| Formula | Functional | Interface energy [J/m²] |
|---|---|---|
| Cu on a GaSb(110) substrate | ML-r²SCAN | 0.9 |
| RhSi on a Ge(111) substrate | ML-r²SCAN | 1.0 |
| TiAl on Ge(001) | ML-r²SCAN | 0.4 |
| LaTe on a 4H-SiC(000$\bar{1}$) substrate | ML-r²SCAN | 1.9 |
| IrGe on β-Ga2O3(010) | ML-r²SCAN | 1.6 |
| ScAu on a BeTe(001) substrate | ML-r²SCAN | 0.0 |
| MoN on an InP(001) substrate | ML-r²SCAN | -2.3 |
| YRh2 on Ge(111) | ML-r²SCAN | -0.1 |
| NbRh on a Si(001) substrate, with segregated Er | ML-r²SCAN | -0.5 |
| RhSn$_{2}$ on a Si(110) substrate | ML-r²SCAN | 0.6 |
| ScCu on a Si(001) substrate | ML-r²SCAN | -0.6 |
| ScSi on GaN(000-1) | ML-r²SCAN | -0.4 |